ML estimates for real and hypothetical materials (not first-principles results):

Calculations on a-SiTaMgON (30.19 at.% Si, 3.43 at.% Ta, 0.69 at.% Mg, 57.81 at.% O and 7.88 at.% N) with ML-DFT-HSE06 (remark: a learned potential made the glass) yield a predicted gap with tail states of 4.07 eV.

With ML-DFT-HSE06, we obtain for a-AlSiTiON (19.7 at.% Al, 17.4 at.% Si, 2.4 at.% Ti, 43.6 at.% O and 17 at.% N) (remark: a learned potential made the glass) a predicted gap with tail states of 3.51 eV.

With ML-DFT-r2SCAN, we obtain for amorphous aluminum silicon titanium strontium oxide (Si/(Al+Si+Ti+Sr) = 0.36, Ti/(Al+Si+Ti+Sr) = 0.12, Sr/(Al+Si+Ti+Sr) = 0.11) (remark: a learned potential made the glass) a predicted gap with tail states of 3.37 eV.

Calculations on amorphous Si98Sc2 oxynitride with 16% N with ML-DFT-HSE06 (remark: a learned potential made the glass) yield a predicted gap with tail states of 4.86 eV.

With ML-DFT-HSE06, we obtain for amorphous Ta43Si28La29 oxide (remark: a learned potential made the glass) a predicted gap with tail states of 5.13 eV.

Calculations on a-Si–Sb–S (10 at.% Si, 41 at.% Sb and 49 at.% S) with ML-r2SCAN+D3 (remark: a learned potential made the glass) yield a predicted gap without tail states of 1.59 eV.

Calculations on amorphous silicon lanthanum aluminum oxide (La/(Si+La+Al) = 0.23, Al/(Si+La+Al) = 0.14) with ML-DFT-HSE06 (remark: a learned potential made the glass) yield a predicted gap with tail states of 5.75 eV.

With ML-r2SCAN+D3, we obtain for amorphous Ge25Ga9Se66 (remark: a learned potential made the glass) a predicted gap without tail states of 1.63 eV.

Calculations on a-Ga–Ge–Sb–Te (6 at.% Ga, 30 at.% Ge, 15 at.% Sb and 49 at.% Te) with ML-r2SCAN+D3 (remark: a learned potential made the glass) yield a predicted gap without tail states of 0.98 eV.

With ML-DFT-HSE06, we obtain for amorphous aluminum magnesium titanium oxide (Ti/(Al+Mg+Ti) = 0.12, Mg/(Al+Mg+Ti) = 0.11) (remark: a learned potential made the glass) a predicted gap with tail states of 4.53 eV.

Calculations on a-SiTiON (33.3 at.% Si, 1.4 at.% Ti, 57.5 at.% O and 7.8 at.% N) with ML-DFT-HSE06 (remark: a learned potential made the glass) yield a predicted gap with tail states of 3.96 eV.

Calculations on a-MgSiON (29.6 at.% Mg, 16.6 at.% Si, 35.5 at.% O and 18.3 at.% N) with ML-DFT-r2SCAN (remark: a learned potential made the glass) yield a predicted gap with tail states of 2.94 eV.